Surrogate-model predictions for known or invented materials:

1. BiCoS in P2$_{1}$3, fluorine substituting for sulfur: ML-r2SCAN with HSE06 band edges (remark: further charges may be stable) transition level above valence band (+1/0) 0.87 eV
2. hafnium titanate in P$\bar{1}$, hydrogen interstitial: ML-r2SCAN with HSE06 band edges (remark: further charges may be stable) transition level above valence band (+1/0) 3.92 eV
3. As$_{4}$BeCdSi$_{2}$ in I$\bar{4}$, silicon antisite on the cadmium site: ML-r2SCAN+rVV10 with HSE06 band edges (remark: further charges may be stable) transition level above valence band (+1/0) 1.25 eV
4. As$_{2}$BeSi in I$\bar{4}$2d, phosphorus substituting for silicon: ML-r2SCAN with HSE06 band edges (remark: further charges may be stable) transition level above valence band (+1/0) 1.33 eV
5. GeS2 in P42/nmc, Br on S's site: ML-DD-RSH-CAM (remark: further charges may be stable) transition level above valence band (+1/0) 1.77 eV
6. Cl$_{6}$Rb$_{3}$Y in C2/c, hydrogen interstitial: ML-DFT-HSE06 (remark: further charges may be stable) transition level above valence band (+1/0) 3.66 eV
7. cadmium indium telluride in I$\bar{4}$, tellurium interstitial: ML-r2SCAN+rVV10 with HSE06 band edges (remark: further charges may be stable) transition level above valence band (+1/0) 0.47 eV
8. AlF3 in Cmcm, interstitial In: ML-r2SCAN with HSE06 band edges (remark: further charges may be stable) transition level above valence band (+1/0) 8.04 eV
9. BaCuSe$_{3}$Y in Cmcm, niobium substituting for yttrium: ML-r2SCAN+rVV10 with HSE06 band edges (remark: further charges may be stable) transition level above valence band (+1/0) 0.82 eV
10. Ca4MgHgAs4 in P21, Hg vacancy: ML-r2SCAN+rVV10 with HSE06 band edges (remark: further charges may be stable) transition level above valence band (+1/0) 0.07 eV
11. C$_{3}$GaN$_{5}$ in Pnma, nitrogen vacancy: ML-DFT-HSE06 (remark: further charges may be stable) transition level above valence band (+1/0) 2.70 eV
12. beryllium diphosphide in Cmmm, silver substituting for phosphorus: ML-DFT-HSE06 (remark: further charges may be stable) transition level above valence band (+1/0) 0.30 eV